Learned estimates of DFT results for real and hypothetical materials (not simulated directly).

Formula, Symmetry, Theory, Remark, Estimated bandgap energy [eV]
Sc4TeSe5, "P-1, no. 2", ML-HSE06, -, 0.84
AgSc(TeO3)2, R3, ML-HSE06+D3, -, 4.06
AuPdAl2, "P4/nmm, no. 129", ML-HSE06, -, 0.00
ZnCeB5O10, "P63/mmc, no. 194", ML-HSE06, -, 4.59
Cs4BiU3O12, I-43m, ML-HSE06, -, 3.30
Rb2TeSe2, Cmc21, ML-DD-r2SCANH with spin-orbit coupling, -, 1.75
C12H9Br2O4P, "Pc, no. 7", ML-HSE06, -, 4.35
Tb2O3, "Ia-3, no. 206", ML-HSEsol, 4f levels left out, 5.46
MnCdNi2RuPtO8, Imma, ML-HSE06, -, 1.28
AlCs6Sb3, "P63/mmc, no. 194", ML-GW (G0W0@r2SCAN), -, 1.51
HfGeO4, "P2/c, no. 13", ML-HSE06, -, 5.87
SrKCl4, "Cmmm, no. 65", ML-HSE06, -, 2.46
CaPb2Se3, "P4122, no. 91", ML-HSE06, -, 1.50
K9Ge2O11N, "P1, no. 1", an ML model of an optimally tuned hybrid with spin-orbit coupling, -, 5.54
Ni15Th11NO, "P-1, no. 2", ML-HSE06, -, 0.00
PuAcO5, "Immm, no. 71", ML-HSE06 with spin-orbit coupling, -, 2.77
GaCu3, "Imm2, no. 44", ML-HSE06, -, 0.00
In4Ca4SiO12, "P1, no. 1", ML-GW (G0W0@r2SCAN), -, 4.26
rock-salt LiI, -, ML-HSE06, -, 5.21
Sb2TeS2, "Cmc21, no. 36", ML-GW (G0W0@r2SCAN), -, 1.00
InBiTe, "Pnma, no. 62", ML-HSE06 with spin-orbit coupling, -, 0.54
Zr15PdHg16O48, "R3, no. 146", ML-HSE06, -, 2.89
NbScBa2O6, "Fm-3m, no. 225", ML-GW (G0W0@r2SCAN), -, 4.65
UThK2S6, "Fm-3m, no. 225", ML-HSE06, -, 1.60
Mo3BeMg2F18, "R-3, no. 148", ML-GW (G0W0@r2SCAN), -, 3.72
Ga2Sc6Sr3O4, "R-3m, no. 166", ML-HSE06, -, 0.00
Sc2SrF8, "C2/m, no. 12", ML-HSE06, -, 8.27
Rb3La3SnO8, R-3m, ML-HSE06, -, 3.84
Rb4NaInS4, I222, ML-HSE06, -, 3.38
In2CaSe4, "Cccm, no. 66", ML-HSE06, -, 2.50
ZnMg2S3, "Cmc21, no. 36", ML-GW (G0W0@r2SCAN), -, 5.01
Ba7Cu8AcO16, "Cmcm, no. 63", ML-HSE06, -, 0.98